{"compound": "Na4P2S6", "space_group": "C2/m", "method": "ML-r2SCAN", "reflectance in the transparent region below the gap": 0.102}
{"compound": "Ba4NbCrFe2B2O14", "space_group": "C2/m", "method": "ML-r²SCAN+U and HSE06", "reflectance in the transparent region below the gap": 0.123}
{"compound": "monoclinic Tl2Ag2GeS4", "space_group": "#13", "method": "ML-HSE06", "reflectance in the transparent region below the gap": 0.200}
{"compound": "triclinic FeSc8V7O32", "space_group": "#1", "method": "ML-r2SCAN", "reflectance in the transparent region below the gap": 0.169}
{"compound": "triclinic TmWS4Cl", "space_group": "#2", "method": "ML-r2SCAN", "reflectance in the transparent region below the gap": 0.159}
{"compound": "orthorhombic BaZnSe2", "space_group": "#62", "method": "ML-r²SCAN and r²SCAN+rVV10", "reflectance in the transparent region below the gap": 0.173}
{"compound": "tetragonal LiZn2AlTe4", "space_group": "#121", "method": "ML-HSE06", "reflectance in the transparent region below the gap": 0.188}
{"compound": "monoclinic Lu2SiO5", "space_group": "#15", "method": "ML-HSE06", "reflectance in the transparent region below the gap": 0.079}
{"compound": "TlAlBr4", "space_group": "P2/c", "method": "ML-HSE06", "reflectance in the transparent region below the gap": 0.085}
{"compound": "SnV2Br6", "space_group": "P2/m", "method": "ML-HSE06", "reflectance in the transparent region below the gap": 0.119}
{"compound": "monoclinic Si2Hg6Ge4As3P9", "space_group": "#8", "method": "ML-HSE06", "reflectance in the transparent region below the gap": 0.329}
{"compound": "trigonal Tb2O2Te", "space_group": "#164", "method": "ML-HSE06", "reflectance in the transparent region below the gap": 0.171}
{"compound": "Ac6O8S", "space_group": "R-3", "method": "ML-r2SCAN", "reflectance in the transparent region below the gap": 0.117}
{"compound": "hexagonal CsCrF4", "space_group": "#189", "method": "ML-HSE06", "reflectance in the transparent region below the gap": 0.0404}
{"compound": "trigonal Ca3P6O6N8", "space_group": "#147", "method": "ML-r2SCAN", "reflectance in the transparent region below the gap": 0.096}
{"compound": "orthorhombic BaDy2CoO5", "space_group": "#71", "method": "ML-HSE06", "reflectance in the transparent region below the gap": 0.116}
{"compound": "rhombohedral Sr3InCrO6", "space_group": "#167", "method": "ML-r²SCAN+U and HSE06", "reflectance in the transparent region below the gap": 0.105}
{"compound": "orthorhombic CdSiS", "space_group": "#29", "method": "ML-r2SCAN", "reflectance in the transparent region below the gap": 0.249}
{"compound": "Ca2DyWO6", "space_group": "P21/c", "method": "ML-HSE06", "reflectance in the transparent region below the gap": 0.122}
{"compound": "trigonal Co2TaAsO6", "space_group": "#147", "method": "ML-r²SCAN+U+rVV10 and HSE06", "reflectance in the transparent region below the gap": 0.122}
{"compound": "trigonal P2TeO6F2", "space_group": "#147", "method": "ML-HSE06", "reflectance in the transparent region below the gap": 0.0655}
{"compound": "triclinic Mg3Ti2Fe6Se14O10", "space_group": "#2", "method": "ML-HSE06", "reflectance in the transparent region below the gap": 0.223}
{"compound": "monoclinic ordered TlIn0.5Ga0.5I2", "space_group": "#10", "method": "ML-r²SCAN and r²SCAN+rVV10", "reflectance in the transparent region below the gap": 0.193}
{"compound": "monoclinic ZnV2TeO8", "space_group": "#14", "method": "ML-HSE06", "reflectance in the transparent region below the gap": 0.121}
{"compound": "orthorhombic ZnYAgS3", "space_group": "#63", "method": "ML-HSE06", "reflectance in the transparent region below the gap": 0.169}
{"compound": "orthorhombic LiSr4AuO8", "space_group": "#65", "method": "ML-r2SCAN", "reflectance in the transparent region below the gap": 0.126}
{"compound": "monoclinic CsV3O8", "space_group": "#11", "method": "ML-r2SCAN", "reflectance in the transparent region below the gap": 0.118}
{"compound": "monoclinic BaSi2O5", "space_group": "#12", "method": "ML-r2SCAN", "reflectance in the transparent region below the gap": 0.0601}
{"compound": "cubic Bi3Ga5O12", "space_group": "#230", "method": "ML-HSE06", "reflectance in the transparent region below the gap": 0.139}
{"compound": "tetragonal RaLa2Sc2O7", "space_group": "#136", "method": "ML-r2SCAN", "reflectance in the transparent region below the gap": 0.126}
{"compound": "monoclinic ordered BeSiAs0.5P1.5", "space_group": "#5", "method": "ML-r2SCAN", "reflectance in the transparent region below the gap": 0.250}
{"compound": "ZnGeS3", "space_group": "R-3", "method": "ML-HSE06", "reflectance in the transparent region below the gap": 0.199}